# Neural-network predictions for materials that may not exist (not simulated directly)

Calculations on AlHfS2 (P3m1) with ML-r2SCAN+rVV10 yield a plasma frequency of 3.98 eV.

Calculations on Cr on Ga's site in GaAsO4 (P3121) (in the growth that favours it most) with ML-r2SCAN with HSE06 band edges (remark: further charges may be stable) yield a formation energy with Fermi level in mid gap of 0.89 eV.

Calculations on SrCo₂(PO₄)₂ (P1̄, No. 2) (temperature: 300 K) with ML-r2SCAN+U yield an isotopically pure lattice thermal conductivity of 2.01 W/(m K).

With ML-r2SCAN with hybrid band edges, we obtain for amorphous Nb0.8Sr0.2O1.6N0.4 on monolayer WS2 (remark: a learned potential made the glass; this method failed a lab check) an electron barrier of 0.41 eV.

With ML-r²SCAN, we obtain for the (110) NbMn₄P₂ surface (P4₂/mnm, No. 136) an adsorption energy of H by r2SCAN of -0.92 eV.

With ML-HSE06, we obtain for Ba21Y14TiSb30 (R-3m) an estimated band gap of 0.04 eV.

With ML-r²SCAN, we obtain for amorphous SiO2/HfO2 with an oxide layer of 75% Ga and 25% Sm (remark: a learned potential made the glass; this method failed a lab check; the HfO2 is largely crystalline) a threshold shift of -0.084 V.

Calculations on Y₈Ru₅ (P2₁/c, No. 14) with ML-r²SCAN yield an estimated band gap of 0.00 eV.

With ML-r²SCAN, we obtain for RhNi2 (P2/m) a bulk modulus of 224 GPa.

With an ML model of a dielectric-dependent hybrid+SOC, we obtain for the SrHfO₃/CaZrO₃ heterojunction on a (001) BaSn₀.₇₅Ge₀.₂₅O₃ substrate (remark: this method failed a lab check) a hole barrier from the first layer into the second of -0.06 eV.

With ML-r2SCAN+rVV10 with HSE06 band edges, we obtain for a tin dopant on a tellurium site (Sn_{Te}) in copper gallium telluride (I4̄2d, No. 122) (optimal growth conditions for forming the defect) (remark: further charges may be stable) a formation energy with Fermi level in mid gap of 1.37 eV.

Calculations on K2MgTe2 (P-3m1) with ML-r2SCAN+rVV10 yield a shear modulus of 9.7 GPa.

Calculations on the (001) Mo₈AlSi₁₅ surface (P4mm, No. 99) with ML-r2SCAN+rVV10 yield a surface energy of 2.41 J/m².

With ML-HSE06+SOC, we obtain for Hg0.5625Mg0.4375Se/InAs on InAs(001) (remark: this method failed a lab check) an electron barrier from the first layer into the second of -0.15 eV.

With ML-r²SCAN, we obtain for the (0001) Ho₂Mn₃Al surface (R3̄m, No. 166) a work function of 3.07 eV.

With ML-r²SCAN, we obtain for amorphous 69.3MgO-30.7La₂O₃ (mol%) (remark: a learned potential made the glass) an estimated gap with tail states of 3.63 eV.

With ML-r2SCAN+rVV10, we obtain for the (100) surface of LiAs (P21/c) an ionization potential of 3.71 eV.

With ML-r²SCAN, we obtain for Cu₃Si₂Sn (Cmmm, No. 65) a plasma frequency of 6.90 eV.

Calculations on Ca₂Rh₃Si₅ (Ibam, No. 72) with ML-r²SCAN yield a resistivity at 300 K of 93 μΩ cm.

Calculations on amorphous 45.7La₂O₃-26.7Al₂O₃-27.6HfO₂ (mol%) with ML-r²SCAN (remark: a learned potential made the glass) yield a static dielectric constant of 19.6.

With ML-r²SCAN, we obtain for CaAl₇WN₉ (C222, No. 21) a mean linear thermal expansion at 300 K of 3.8 ppm/K.

Calculations on Na₄YTi₃Se₈ (R3̄m, No. 166) with ML-HSE06+D3 yield an estimated band gap of 1.37 eV.

Calculations on HfTe2O6 (Cm) with ML-r²SCAN yield a bulk modulus of 38.5 GPa.

With ML-r2SCAN with hybrid band edges, we obtain for an amorphous Y₀.₇Ga₀.₃O₁.₅/GaN gate stack (remark: a learned potential made the glass; this method failed a lab check) an electron barrier of 1.18 eV.

With ML-r2SCAN+rVV10 with HSE06 band edges, we obtain for Nb (110) deposited on CaWO₄ (001) an electron barrier of 1.14 eV.

Calculations on La₇Ir₂S₂ (Imm2, No. 44) with ML-r²SCAN yield an energy of formation of -1.20 eV per atom.

With ML-r2SCAN+rVV10, we obtain for Na₆Ce₂YEr₃S₁₂ (C2/m, No. 12) a mean electron mass of 0.94 electron masses.

With an ML model of a dielectric-dependent hybrid+SOC, we obtain for β-In0.25Ga1.75O3/β-Al1.5Ga0.5O3 on β-Al0.25Ga1.75O3(−201) (remark: this method failed a lab check) an electron barrier from the first layer into the second of 1.29 eV.

With ML-r²SCAN, we obtain for Ba₂RhPdIn₄ (Amm2, No. 38) a plasma frequency of 3.69 eV.

Calculations on Rb₄Na₂ScCr₃F₁₇ (Fm3̄m, No. 225) with ML-r2SCAN+U yield a hole mass of 31.3 m_e.

With ML-r2SCAN+rVV10, we obtain for Sb (0001) deposited on YPO₄ (100) (remark: this method failed a lab check) a work of separation of 0.33 J/m².

With ML-r2SCAN with HSE06 band edges, we obtain for Ti₂Ga on CdTe (001) (remark: this method failed a lab check) an electron barrier of 0.42 eV.